Approximate values from a learned model:

With ML-r2SCAN+rVV10, we obtain for TiAl(101) bonded to HfC(110) (remark: this method failed a lab check) an ideal work of separation (W$_{sep}$) of 4.51 J/m2. With ML-r2SCAN+rVV10, we obtain for Rh(111) bonded to CoSi(001) (remark: this method failed a lab check) an ideal work of separation (W$_{sep}$) of 4.46 J/m2. With ML-r2SCAN+rVV10, we obtain for Ta(110) bonded to corundum-structured Ga$_2$O$_3$(0001) (remark: this method failed a lab check) an ideal work of separation (W$_{sep}$) of 2.29 J/m2. Calculations on Rh(001) bonded to Pd$_2$Si(10$\bar{1}$1) with ML-r2SCAN+rVV10 (remark: this method failed a lab check) yield an ideal work of separation (W$_{sep}$) of 3.75 J/m2. With ML-r2SCAN+rVV10, we obtain for CuZn(110) bonded to OsO$_2$(110) (remark: this method failed a lab check) an ideal work of separation (W$_{sep}$) of 2.02 J/m2. Calculations on RuAl(110) bonded to YAlO$_3$(010) with ML-r2SCAN+rVV10 (remark: this method failed a lab check) yield an ideal work of separation (W$_{sep}$) of 2.22 J/m2. With ML-r2SCAN+rVV10, we obtain for Al$_3$Sc(111) bonded to baddeleyite-structured HfO$_2$(001) (remark: this method failed a lab check) an ideal work of separation (W$_{sep}$) of 1.46 J/m2. Calculations on Ir(001) on B-ended HfB2(0001) (aluminium diboride structure) with ML-r2SCAN+rVV10 (remark: this method failed a lab check) yield an ideal work of separation (W$_{sep}$) of 5.67 J/m2. With ML-r2SCAN+rVV10, we obtain for Pb(001) bonded to VSi-terminated V$_3$Si(001) (remark: this method failed a lab check) an ideal work of separation (W$_{sep}$) of 1.95 J/m2. Calculations on Zn(0001) on CeO2(110) (fluorite structure) with ML-r2SCAN+rVV10 (remark: this method failed a lab check) yield an ideal work of separation (W$_{sep}$) of 1.20 J/m2. With ML-r2SCAN+rVV10, we obtain for AgMg(110) bonded to ZrO2-terminated BaZrO$_3$(001) (remark: this method failed a lab check) an ideal work of separation (W$_{sep}$) of 1.03 J/m2. Calculations on Au(111) on NaF(001) (rock salt structure) with ML-r2SCAN+rVV10 (remark: this method failed a lab check) yield an ideal work of separation (W$_{sep}$) of 0.40 J/m2.